Estimates from a network trained on simulations for materials that may not exist:

With ML-r2SCAN+rVV10, we obtain for Ga$_{4}$AsP$_{3}$ (P$\bar{4}$3m) a specific heat c$_{v}$ at 298 K of 0.39 kJ/(kg K).
With ML-DFT-r2SCAN, we obtain for Ca5Ag2Au (I4/mcm) a ρ$_{0λ}$ along the best axis of 22 ×10⁻¹⁶ Ω m².
Calculations on Bi$_{2}$ScLuSb$_{2}$ (P2$_{1}$) with ML-DFT-r2SCAN yield a min. plasma freq. of 1.6 eV.
Calculations on glassy Ge-Se-Te-Sb (37 at.% Se, 14 at.% Te and 7 at.% Sb, balance Ge) with ML-r2SCAN+rVV10 (remark: a learned potential made the glass) yield an average distance between bonded atoms of 2.56 Å.
Calculations on BaMgSn2As4 (I-4) with ML-r2SCAN+rVV10 yield a bulk modulus (K) of 44 GPa.
Calculations on ZnGa2 (Fddd) with ML-DFT-r2SCAN yield a Young's modulus of 39 GPa.
Calculations on the interface between Au(001) and GeO$_{2}$(110) (rutile structure) with ML-r2SCAN+rVV10 (remark: this method failed a lab check) yield a W$_{ad}$ (capped at 2γ_metal) of 0.9 J/m².
With ML-DFT-r2SCAN, we obtain for Zn3Hf3S8 (R-3m) a density of states at the Fermi level of 0.28 per eV per atom.